C₁₃H₉ClO₂ in P1̄ by ML-r2SCAN+rVV10 => predicted hydrostatic deformation potential of the gap (dE_g/dlnV) 1.3 eV